A fitted model's guesses for possibly hypothetical materials:

Pt(110) [Fm-3m] grown on PdAs2(110) [Pa-3], fit 2 by ML-r2SCAN+rVV10 (remark: this method failed a lab check) → work of separation 3.39 J/m²
I4/mmm In(001) on Fm-3m YPo(100) by ML-r2SCAN+rVV10 (remark: this method failed a lab check) → work of separation 0.97 J/m²
PtSi(011) [Pnma] grown on K2PtCl4(111) [P4/mmm] by ML-r2SCAN+rVV10 (remark: this method failed a lab check) → work of separation 0.77 J/m²
SrZrO3(110) [Pm-3m] grown on SiC(110) [F-43m] by ML-r2SCAN+rVV10 (remark: this method failed a lab check) → work of separation 2.74 J/m²
CdF2(110) [Fm-3m] grown on BaTe3(001) [P-421m] by ML-r2SCAN+rVV10 (remark: this method failed a lab check) → work of separation 0.41 J/m²
KSnAs(10-10) [P63mc] grown on LiI(100) [Fm-3m] by ML-r2SCAN+rVV10 (remark: this method failed a lab check) → work of separation 0.26 J/m²
R-3m Ca2PI(10-14) on R-3 ZnTiO3(0001) by ML-r2SCAN+rVV10 (remark: this method failed a lab check) → work of separation 1.17 J/m²
KAlF4(001) [P4/mbm] grown on Ba2Bi2O5(10-1) [P21/c] by ML-r2SCAN+rVV10 (remark: this method failed a lab check) → work of separation 0.41 J/m²
ZrO2(111) [Fm-3m] grown on Si2N2O(010) [Cmc21] by ML-r2SCAN+rVV10 (remark: this method failed a lab check) → work of separation 2.45 J/m²
CuRhO2(01-12) [R-3m] grown on BeSe(111)A [F-43m] by ML-r2SCAN+rVV10 (remark: this method failed a lab check) → work of separation 1.48 J/m²
AgInSe2(110) [I-42d] grown on CuGaSe2(110) [I-42d] by ML-r2SCAN+rVV10 (remark: this method failed a lab check) → work of separation 0.85 J/m²
P-43m Cu3VS4(100) on Pm-3m FeNi3(100) by ML-r2SCAN+rVV10 (remark: this method failed a lab check) → work of separation 2.10 J/m²
ZnS(10-10) [P63mc] [4H polytype] grown on Cs2TeCl6(111) [Fm-3m] by ML-r2SCAN+rVV10 (remark: this method failed a lab check) → work of separation 0.32 J/m²
Pd4S(100) [P-421c] grown on ZrO2(001) [P42/nmc] by ML-r2SCAN+rVV10 (remark: this method failed a lab check) → work of separation 1.35 J/m²
ZrSiO4(110) [I41/amd] grown on ScPdSb(100) [F-43m] by ML-r2SCAN+rVV10 (remark: this method failed a lab check) → work of separation 0.86 J/m²
Fm-3m Al(111) on Fm-3m NbN(100) by ML-r2SCAN+rVV10 (remark: this method failed a lab check) → work of separation 1.61 J/m²